At the ML-r2SCAN+rVV10 with HSE06 band edges level, the silver gallium sulfide (101)/lanthanum scandate (111) heterojunction shows a VBO (AgGaS<sub>2</sub> − LaScO<sub>3</sub>) of 1.59 eV. At the ML-r2SCAN+rVV10 with HSE06 band edges level, the barium aluminate (0001)/germanium(111) heterojunction shows a VBO (BaAl<sub>2</sub>O<sub>4</sub> − Ge) of -3.67 eV. At the ML-r2SCAN+rVV10 with HSE06 band edges level, P-4m2 Ga2AsP(100) [zincblende (110)] on I-42d ZnCN2(110) shows a VBO (Ga<sub>2</sub>AsP − ZnCN<sub>2</sub>) of 1.90 eV. According to ML-r2SCAN+rVV10 with HSE06 band edges, the barium oxide (100)/cubic lanthanum aluminate (110) heterojunction has a VBO (BaO − LaAlO<sub>3</sub>) of 2.07 eV.